{"compound": "interface of In0.1875Ga0.8125As with In0.3125Al0.125Ga0.5625P (substrate: GaAs(001))", "method": "ML-HSE06 + SOC", "remark": "this method failed a lab check", "electron barrier from the first layer into the second [eV]": 0.47}
{"compound": "LiF(100) [Fm-3m]/Si2N2O(100) [Cmc21] heterojunction", "method": "ML-r2SCAN+rVV10 with HSE06 band edges", "valence offset (film less substrate) [eV]": -0.81}